These calculated values have been blurred a little, so none is exact

HfZrO4 (Pc), La_Zr-Y_Zr complex, an ordered alloy by approximate HSE06 (remark: the host may rearrange around La_Zr–Y_Zr(+2); the host may rearrange around La_Zr–Y_Zr(+1)) => transition level below conduction band (+2/+1) 5.17 eV